Machine-learning estimates, not calculations

{"formula": "Pmmn Ag3Sn(001) on a Pnma AlO2H(100) substrate", "xc": "ML-r²SCAN+rVV10", "remark": "this method failed a lab check: work of separation", "work of separation W_sep [J m-2]": 0.3}
{"formula": "P63/mmc Os(0001) on Pnma Sr2Si(010)", "xc": "ML-r²SCAN+rVV10", "remark": "this method failed a lab check: work of separation", "work of separation W_sep [J m-2]": 2.8}
{"formula": "I4/mmm OsAl2(001) on I-42m Zr3GeO8(001)", "xc": "ML-r²SCAN+rVV10", "work of separation W_sep [J m-2]": 2.3}
{"formula": "Pnma Ni2Ge(101) on a P6/mmm BaAg5(10-10) substrate", "xc": "ML-r²SCAN+rVV10", "work of separation W_sep [J m-2]": 1.9}
{"formula": "Fm-3m Cs2SnCl6(111) on a P-3m1 ZrSe2(0001) substrate", "xc": "ML-r²SCAN+rVV10", "work of separation W_sep [J m-2]": 0.2}
{"formula": "P6/mmm BaAg5(11-21) on a R3m NiS(10-11) substrate", "xc": "ML-r²SCAN+rVV10", "work of separation W_sep [J m-2]": 1.5}
{"formula": "Pm-3n Mo3Ga(111) on P6322 Ni3N(0001)", "xc": "ML-r²SCAN+rVV10", "work of separation W_sep [J m-2]": 4.5}
{"formula": "P6_3mc MoN(10-10) on a Pm-3m Mg3NF3(100) substrate", "xc": "ML-r²SCAN+rVV10", "remark": "this method failed a lab check: work of separation", "work of separation W_sep [J m-2]": 1.8}
{"formula": "I4/mmm MoSi2(110) on I4/mmm Y2BiO2(001)", "xc": "ML-r²SCAN+rVV10", "work of separation W_sep [J m-2]": 2.7}
{"formula": "Pnma TiB(001) on a Pm-3m LuPd(100) substrate", "xc": "ML-r²SCAN+rVV10", "work of separation W_sep [J m-2]": 3.8}
{"formula": "Ibam SiSe2(110) on an Ima2 Sr2In2O5(100) substrate", "xc": "ML-r²SCAN+rVV10", "work of separation W_sep [J m-2]": 0.5}
{"formula": "Fm-3m Ir(111) on a C2/m Pt3Si(10-1) substrate", "xc": "ML-r²SCAN+rVV10", "work of separation W_sep [J m-2]": 3.7}
{"formula": "F-43m GaAs(111)B on I-42m Ag2BaGeS4(100)", "xc": "ML-r²SCAN+rVV10", "work of separation W_sep [J m-2]": 0.6}
{"formula": "P-3m1 Rb2PtC2(11-20) on a P2_1 Te2O5(001) substrate", "xc": "ML-r²SCAN+rVV10", "work of separation W_sep [J m-2]": 1.4}
{"formula": "TaN-terminated ε-TaN-structured TaN(0001) with an Ir(111) overlayer", "xc": "ML-r²SCAN+rVV10", "remark": "this method has passed no lab check, and failed one on pairs that react", "work of separation W_sep [J m-2]": 3.1}
{"formula": "Fm-3m Na2Se(110) on a P3_221 CaIr2P2(10-10) substrate", "xc": "ML-r²SCAN+rVV10", "work of separation W_sep [J m-2]": 1}